amorphous (SiO$_2$)$_{0.889}$(Al$_2$O$_3$)$_{0.083}$(P$_2$O$_5$)$_{0.028}$
functional: ML-r²SCAN+rVV10
remark: a learned potential made the glass
E: 70 GPa

I4/mmm TiGa3(001) on R-3m Cs2O(0001)
functional: ML-r²SCAN+rVV10
remark: this method failed a lab check
work of interfacial separation: 0.5 J/m²

Sr$_3$GeO(010) covered by xenon(111)
functional: ML-r²SCAN+rVV10 with HSE06 band edges
valence band offset ΔE$_v$ (positive if lower in Sr$_3$GeO): -6.1 eV

tetragonal V$_3$Co$_3$SbWO$_{16}$ (P4/nmm)
functional: ML-r²SCAN+U
predicted VBM–CBM gap: 1.7 eV